Task: estimate the ML-RPBE result for the Al4Ag3 (0 1 7) surface (Immm).
Answer: Ead of N using RPBE -0.66 eV

Q: What does ML-DFT (r2SCAN) give for largely disordered magnesium on a-Al2O3 (remark: a learned potential made the glass)?
A: The work of separation W_sep without relaxation is 1.93 J/m².

Q: What does ML-r²SCAN+rVV10 with HSE06 band edges give for NiAl(110) on In2O3(110) (bixbyite structure)?
A: The electron barrier height is -0.34 eV.

Q: What does an ML model of a learned potential give for amorphous Ge9Sb17Se74?
A: The density (d) is 4.61 g/cm³.

Task: estimate the ML-DFT (r2SCAN) result for V9Y3Sr7O5 (P2/m).
Answer: bulk modulus B0 52 GPa

Q: What does ML-r²SCAN+rVV10 with HSE06 band edges give for Pnnm Pd2B(010) on Cmcm GeSe(010) (remark: this method failed a lab check)?
A: The electron barrier height is 0.32 eV.

Q: What does ML-DFT (r2SCAN) give for thulium on top of c-BN(001)?
A: The interface energy is 0.64 J/m².

Q: What does ML-DFT (r2SCAN) give for the Ga3AgLa2 (10-10) surface (P3m1)?
A: The γ_surf is 1.18 J/m².